Estimates from a network trained on simulations for real and hypothetical materials.

| compound | functional | remark | result |
|---|---|---|---|
| In0.125Al0.875As0.4375P0.5625/GaAs on AlAs0.875P0.125(001) | ML-HSE06 + spin-orbit coupling | this method failed a lab check | ΔEc (GaAs relative to In0.125Al0.875As0.4375P0.5625) 0.05 eV |
| In0.25Al0.75As0.3125P0.6875/In0.125Al0.75Ga0.125As0.625Sb0.375 heterostructure, coherently strained to (001)-oriented InP | ML-HSE06 + spin-orbit coupling | this method failed a lab check | ΔEc (In0.125Al0.75Ga0.125As0.625Sb0.375 relative to In0.25Al0.75As0.3125P0.6875) 0.46 eV |
| Hg0.625Zn0.375S/GaAs heterostructure, coherently strained to (001)-oriented ZnSe | ML-HSE06 + spin-orbit coupling | this method failed a lab check | ΔEc (GaAs relative to Hg0.625Zn0.375S) 0.93 eV |
| In0.875Ga0.125As0.4375P0.5625/In0.1875Ga0.8125As0.875Sb0.125 heterostructure, coherently strained to (001)-oriented GaAs | ML-HSE06 + spin-orbit coupling | this method failed a lab check | ΔEc (In0.1875Ga0.8125As0.875Sb0.125 relative to In0.875Ga0.125As0.4375P0.5625) 0.13 eV |
| In0.5Ga0.5P/In0.125Al0.875As0.4375P0.5625 heterostructure, coherently strained to (001)-oriented GaAs | ML-HSE06 + spin-orbit coupling | this method failed a lab check | ΔEc (In0.125Al0.875As0.4375P0.5625 relative to In0.5Ga0.5P) -0.18 eV |
| In0.1875Ga0.8125Sb/In0.375Al0.5Ga0.125P heterostructure, coherently strained to (110)-oriented GaAs | ML-HSE06 + spin-orbit coupling | this method failed a lab check | ΔEc (In0.375Al0.5Ga0.125P relative to In0.1875Ga0.8125Sb) 0.35 eV |
| In0.0625Ga0.9375P/In0.25Al0.75P on GaAs(110) | ML-HSE06 + spin-orbit coupling | this method failed a lab check | ΔEc (In0.25Al0.75P relative to In0.0625Ga0.9375P) -0.13 eV |
| In0.125Ga0.875As/Hg0.1875Mg0.8125S0.6875Se0.3125 on AlAs(001) | ML-HSE06 + spin-orbit coupling | this method failed a lab check | ΔEc (Hg0.1875Mg0.8125S0.6875Se0.3125 relative to In0.125Ga0.875As) 0.05 eV |
| Al0.6875Ga0.3125Sb/Al0.1875Ga0.8125P heterostructure, coherently strained to (001)-oriented In0.375Al0.625As | ML-HSE06 + spin-orbit coupling | this method failed a lab check | ΔEc (Al0.1875Ga0.8125P relative to Al0.6875Ga0.3125Sb) -0.40 eV |
| In0.25Ga0.75As/In0.4375Al0.5Ga0.0625As heterostructure, coherently strained to (001)-oriented AlAs | ML-HSE06 + spin-orbit coupling | this method failed a lab check | ΔEc (In0.4375Al0.5Ga0.0625As relative to In0.25Ga0.75As) 0.37 eV |
| In0.0625Al0.9375N/In0.0625Al0.75Ga0.1875N heterostructure, coherently strained to (0001)-oriented AlN | ML-HSE06 + spin-orbit coupling | this method failed a lab check | ΔEc (In0.0625Al0.75Ga0.1875N relative to In0.0625Al0.9375N) -0.31 eV |
| In0.875Ga0.125P/In0.1875Al0.8125P heterostructure, coherently strained to (001)-oriented In0.0625Ga0.9375P | ML-HSE06 + spin-orbit coupling | this method failed a lab check | ΔEc (In0.1875Al0.8125P relative to In0.875Ga0.125P) -0.03 eV |
| In0.0625Ga0.9375As0.75P0.25/In0.5Al0.125Ga0.375As0.8125P0.1875 on GaAs(110) | ML-HSE06 + spin-orbit coupling | this method failed a lab check | ΔEc (In0.5Al0.125Ga0.375As0.8125P0.1875 relative to In0.0625Ga0.9375As0.75P0.25) -0.14 eV |
| AlAs0.0625Sb0.9375/Al0.9375Ga0.0625Sb heterostructure, coherently strained to (001)-oriented InAs | ML-HSE06 + spin-orbit coupling | this method failed a lab check | ΔEc (Al0.9375Ga0.0625Sb relative to AlAs0.0625Sb0.9375) 0.00 eV |
| Ge0.90625Sn0.09375/Si0.5Ge0.46875Sn0.03125 on Ge(110) | ML-HSE06 + spin-orbit coupling | this method failed a lab check | ΔEc (Si0.5Ge0.46875Sn0.03125 relative to Ge0.90625Sn0.09375) 0.01 eV |
| Si0.75Ge0.25/Cd0.0625Mg0.9375S0.6875Se0.3125 heterostructure, coherently strained to (001)-oriented InAs0.125P0.875 | ML-HSE06 + spin-orbit coupling | this method failed a lab check | ΔEc (Cd0.0625Mg0.9375S0.6875Se0.3125 relative to Si0.75Ge0.25) 0.90 eV |
| In0.1875Al0.625Ga0.1875As/GaAs heterostructure, coherently strained to (001)-oriented GaAs0.8125Sb0.1875 | ML-HSE06 + spin-orbit coupling | this method failed a lab check | ΔEc (GaAs relative to In0.1875Al0.625Ga0.1875As) -0.41 eV |
| Al0.3125Ga0.6875N/ZnO heterostructure, coherently strained to (10−10)-oriented Al0.5Ga0.5N | ML-HSE06 + spin-orbit coupling | this method failed a lab check | ΔEc (ZnO relative to Al0.3125Ga0.6875N) -0.73 eV |
| AlP0.8125Sb0.1875/GaAs on InP(001) | ML-HSE06 + spin-orbit coupling | this method failed a lab check | ΔEc (GaAs relative to AlP0.8125Sb0.1875) -0.06 eV |
| In0.3125Al0.6875As0.5Sb0.5/Al0.3125Ga0.6875Sb heterostructure, coherently strained to (110)-oriented GaSb | ML-HSE06 + spin-orbit coupling | this method failed a lab check | ΔEc (Al0.3125Ga0.6875Sb relative to In0.3125Al0.6875As0.5Sb0.5) 0.19 eV |
| ZnSe0.875Te0.125/Si0.125Ge0.875 heterostructure, coherently strained to (001)-oriented ZnSe | ML-HSE06 + spin-orbit coupling | this method failed a lab check | ΔEc (Si0.125Ge0.875 relative to ZnSe0.875Te0.125) -0.05 eV |
| Zn0.4375Mg0.5625Se0.4375Te0.5625/In0.5Al0.5As heterostructure, coherently strained to (001)-oriented In0.375Al0.625As | ML-HSE06 + spin-orbit coupling | this method failed a lab check | ΔEc (In0.5Al0.5As relative to Zn0.4375Mg0.5625Se0.4375Te0.5625) -0.53 eV |
| In0.75Ga0.25As0.6875P0.3125/In0.3125Al0.6875As heterostructure, coherently strained to (001)-oriented AlP0.5Sb0.5 | ML-HSE06 + spin-orbit coupling | this method failed a lab check | ΔEc (In0.3125Al0.6875As relative to In0.75Ga0.25As0.6875P0.3125) 0.78 eV |
| In0.75Al0.25As0.75P0.25/In0.6875Al0.1875Ga0.125As heterostructure, coherently strained to (001)-oriented In0.9375Al0.0625As | ML-HSE06 + spin-orbit coupling | this method failed a lab check | ΔEc (In0.6875Al0.1875Ga0.125As relative to In0.75Al0.25As0.75P0.25) -0.18 eV |
| In0.5625Al0.4375As0.0625P0.9375/AlP heterostructure, coherently strained to (001)-oriented GaAs | ML-HSE06 + spin-orbit coupling | this method failed a lab check | ΔEc (AlP relative to In0.5625Al0.4375As0.0625P0.9375) -0.51 eV |
| In0.125Al0.875P/Hg0.0625Cd0.9375S heterostructure, coherently strained to (001)-oriented In0.125Ga0.875As | ML-HSE06 + spin-orbit coupling | this method failed a lab check | ΔEc (Hg0.0625Cd0.9375S relative to In0.125Al0.875P) -0.60 eV |
| AlP0.25Sb0.75/Al0.875Ga0.125As0.3125Sb0.6875 heterostructure, coherently strained to (001)-oriented InAs | ML-HSE06 + spin-orbit coupling | this method failed a lab check | ΔEc (Al0.875Ga0.125As0.3125Sb0.6875 relative to AlP0.25Sb0.75) 0.15 eV |
| AlAs0.875Sb0.125/In0.875Al0.125As0.375P0.625 heterostructure, coherently strained to (001)-oriented InP | ML-HSE06 + spin-orbit coupling | this method failed a lab check | ΔEc (In0.875Al0.125As0.375P0.625 relative to AlAs0.875Sb0.125) -0.37 eV |
| Al0.375Ga0.625As/In0.125Al0.75Ga0.125P0.8125Sb0.1875 heterostructure, coherently strained to (001)-oriented GaAs | ML-HSE06 + spin-orbit coupling | this method failed a lab check | ΔEc (In0.125Al0.75Ga0.125P0.8125Sb0.1875 relative to Al0.375Ga0.625As) -0.34 eV |
| AlSb/In0.5625Ga0.4375As heterostructure, coherently strained to (001)-oriented GaSb | ML-HSE06 + spin-orbit coupling | this method failed a lab check | ΔEc (In0.5625Ga0.4375As relative to AlSb) -1.33 eV |
| In0.3125Ga0.6875P/ZnSe heterostructure, coherently strained to (110)-oriented GaAs | ML-HSE06 + spin-orbit coupling | this method failed a lab check | ΔEc (ZnSe relative to In0.3125Ga0.6875P) -0.11 eV |
| InAs0.8125P0.1875/In0.0625Al0.75Ga0.1875Sb on GaAs(110) | ML-HSE06 + spin-orbit coupling | this method failed a lab check | ΔEc (In0.0625Al0.75Ga0.1875Sb relative to InAs0.8125P0.1875) 0.39 eV |